# Approximate values from a learned model for real and hypothetical materials

ML-r2SCAN predicts that Sr3Al9Rh2 (space group Immm, #71) has an electrical resistivity times electron MFP of 22.1 ×10⁻¹⁶ Ω m².
ML-r2SCAN predicts that NbIrPd2 (space group Amm2, #38) has an electrical resistivity times electron MFP of 26.4 ×10⁻¹⁶ Ω m².